Rough figures, taken from calculations and perturbed at random.

Approximate r²SCAN | vacancy-assisted diffusion of substitutional Mg on Rh sites in Rh | vacancy formation energy | about 1.46 eV
With the approximate r²SCAN functional, the vacancy formation energy for vacancy-assisted diffusion of substitutional Sn on W sites in W works out to 3.94 eV.
With approximate r²SCAN, the vacancy formation energy for vanadium migration by the vacancy mechanism in Ta (Im-3m, bcc, on Ta's site, paired with a vacancy of Ta) is 3.2 eV.
Going by approximate r²SCAN, the vacancy formation energy for vacancy-assisted diffusion of substitutional Ag on W sites in W should be about 4.0 eV.
According to approximate r²SCAN, the vacancy formation energy for vacancy-assisted diffusion of substitutional Ga on Rh sites in Rh equals about 1.87 eV.
In approximate r²SCAN, the vacancy formation energy associated with vacancy-assisted diffusion of substitutional Sn on Ta sites in Ta (Im3̄m, cubic, bcc) is 3.1 eV.
The vacancy formation energy that approximate r²SCAN assigns to vacancy-assisted diffusion of substitutional Ge on Ta sites in Ta (Im3̄m, cubic, bcc) is 3.41 eV.
The short answer is that the approximate r²SCAN vacancy formation energy for vacancy-assisted diffusion of substitutional Ti on Ir sites in Ir is 1.35 eV.
Here the vacancy formation energy for vacancy-assisted diffusion of substitutional Zr on Ru sites in Ru is given by approximate r²SCAN as 2.98 eV.
The table lists the approximate r²SCAN vacancy formation energy for vacancy-assisted diffusion of substitutional Ag on Pt sites in Pt as about 0.41 eV.
Based on approximate r²SCAN, the vacancy formation energy for vacancy-assisted diffusion of substitutional Au on Ti sites in Ti (P6₃/mmc, hexagonal, hcp) is estimated at 2.56 eV.
This section concerns vacancy-assisted diffusion of substitutional Zn on Nb sites in Nb, whose vacancy formation energy in approximate r²SCAN is 2.87 eV.
[approximate r²SCAN] The vacancy formation energy for vacancy-assisted diffusion of substitutional W on Pt sites in Pt is 0.84 eV.
The approximate r²SCAN prediction for the vacancy formation energy of vacancy-assisted diffusion of substitutional Co on Ag sites in Ag is about 1.21 eV.
For the vacancy formation energy for Ge migration by the vacancy mechanism in Ir (Fm-3m, fcc, on Ir's site, paired with a vacancy of Ir), the approximate r²SCAN value is 1.81 eV.
